AlB2-type YSi$_{2}$(10$\bar{1}$0) on cubic InP(100) by ML-r²SCAN+rVV10 (remark: this method failed a lab check) => work of separation 1.7 J/m2
cubic MgPd(100) on tetragonal Hf$_{5}$Te$_{4}$(100) by ML-r²SCAN+rVV10 (remark: this method failed a lab check) => work of separation 1.7 J/m2
body-centered tetragonal In(110) on tetragonal LaOBr(001) by ML-r²SCAN+rVV10 (remark: this method failed a lab check) => work of separation 0.2 J/m2
cubic PtSn$_{2}$(111) on rhombohedral RbIO$_{3}$(11$\bar{2}$0) by ML-r²SCAN+rVV10 (remark: this method failed a lab check) => work of separation 0.4 J/m2
rhombohedral Sb$_{2}$Te$_{3}$(0001) on hexagonal YGa$_{2}$(10$\bar{1}$1) by ML-r²SCAN+rVV10 (remark: this method failed a lab check) => work of separation 0.8 J/m2
cubic GaP(110) on tetragonal HfO$_{2}$(100) by ML-r²SCAN+rVV10 (remark: this method failed a lab check) => work of separation 1.1 J/m2
ferroelectric orthorhombic HfO$_{2}$(210) on rhombohedral CaPdF$_{6}$(12$\bar{3}$2) by ML-r²SCAN+rVV10 (remark: this method failed a lab check) => work of separation 1.3 J/m2
I4/mmm SrO2(001) on I-42d CuInSe2(101) by ML-r²SCAN+rVV10 (remark: this method failed a lab check) => work of separation 0.3 J/m2
Pbcn BiVO4(001) on P-3m1 ZrSe2(0001) by ML-r²SCAN+rVV10 (remark: this method failed a lab check) => work of separation 0.3 J/m2
monoclinic Sr$_{2}$Ru$_{3}$O$_{10}$(10$\bar{1}$) on hexagonal GaN(10$\bar{1}$0) by ML-r²SCAN+rVV10 (remark: this method failed a lab check) => work of separation 1.7 J/m2
Fd-3m Gd2Ti2O7(100) on Fd-3m Si(100), fit 3 by ML-r²SCAN+rVV10 (remark: this method failed a lab check) => work of separation 1.6 J/m2
trigonal Ta$_{2}$C(10$\bar{1}$0) on fcc Ag(100) by ML-r²SCAN+rVV10 (remark: this method failed a lab check) => work of separation 3.2 J/m2
fluorite CaF$_{2}$(110) on tetragonal CdGeAs$_{2}$(101) by ML-r²SCAN+rVV10 (remark: this method failed a lab check) => work of separation 0.3 J/m2
cubic ScN(100) on TiO$_{2}$(101) [P4$_{2}$/mnm] by ML-r²SCAN+rVV10 (remark: this method failed a lab check) => work of separation 1.1 J/m2
P-62m NaO(10-10) on P63mc AlN(0001)B, fit 2 by ML-r²SCAN+rVV10 (remark: this method failed a lab check) => work of separation 2.5 J/m2
trigonal BaMg$_{2}$As$_{2}$(0001) on trigonal Ge$_{2}$Sb$_{2}$Te$_{5}$(0001) by ML-r²SCAN+rVV10 (remark: this method failed a lab check) => work of separation 0.4 J/m2
cubic CoSi(100) on hexagonal Ru(0001) by ML-r²SCAN+rVV10 (remark: this method failed a lab check) => work of separation 4.4 J/m2
orthorhombic CoGe$_{2}$(110) on scheelite-type CaZnF$_{4}$(101) by ML-r²SCAN+rVV10 (remark: this method failed a lab check) => work of separation 0.9 J/m2
rhombohedral PdCoO$_{2}$(01$\bar{1}$5) on cubic TmMg(110) by ML-r²SCAN+rVV10 (remark: this method failed a lab check) => work of separation 4.4 J/m2
P-6m2 MoP(0001) on P63/mmc Ru(0001) by ML-r²SCAN+rVV10 (remark: this method failed a lab check) => work of separation 5.7 J/m2
anti-Ruddlesden–Popper Ca$_{4}$Bi$_{2}$O(001) on tetragonal CsN$_{3}$(110) by ML-r²SCAN+rVV10 (remark: this method failed a lab check) => work of separation 0.4 J/m2
trigonal Co$_{2}$AlSi$_{2}$(11$\bar{2}$0) on trigonal CaMg$_{2}$As$_{2}$(0001) by ML-r²SCAN+rVV10 (remark: this method failed a lab check) => work of separation 1.2 J/m2
bcc Ta(110)/orthorhombic Ag2BaSnSe4(001) interface by ML-r²SCAN+rVV10 (remark: this method failed a lab check) => work of separation 2.5 J/m2
orthorhombic Ba$_{3}$P$_{4}$(010) on cubic BaSnO$_{3}$(100), lattice match 2 by ML-r²SCAN+rVV10 (remark: this method failed a lab check) => work of separation 1.5 J/m2
rock-salt TbTe(100) on tetragonal HgI$_{2}$(001) by ML-r²SCAN+rVV10 (remark: this method failed a lab check) => work of separation 0.8 J/m2
tetragonal SnF$_{4}$(001) on hexagonal SrAs(10$\bar{1}$0) by ML-r²SCAN+rVV10 (remark: this method failed a lab check) => work of separation 1.8 J/m2
P42/mnm MgSb2O6(001) on Pna21 CdP2(100) by ML-r²SCAN+rVV10 (remark: this method failed a lab check) => work of separation 1.5 J/m2
antiperovskite Ti$_{3}$AlN(110) on tetragonal CdSiAs$_{2}$(110) by ML-r²SCAN+rVV10 (remark: this method failed a lab check) => work of separation 3.3 J/m2
cubic Y$_{3}$Al$_{5}$O$_{12}$(110) on rhombohedral BaTiO$_{3}$(11$\bar{2}$0) by ML-r²SCAN+rVV10 (remark: this method failed a lab check) => work of separation 2.2 J/m2
orthorhombic YAlO$_{3}$(001) on rhombohedral Ga$_{2}$O$_{3}$(01$\bar{1}$2) by ML-r²SCAN+rVV10 (remark: this method failed a lab check) => work of separation 2.6 J/m2
cubic MgTe$_{2}$(110) on cubic LaAlO$_{3}$(110), lattice match 2 by ML-r²SCAN+rVV10 (remark: this method failed a lab check) => work of separation 0.9 J/m2
Pnma La2TiO5(001) on P63/mmc WSe2(0001) by ML-r²SCAN+rVV10 (remark: this method failed a lab check) => work of separation 0.4 J/m2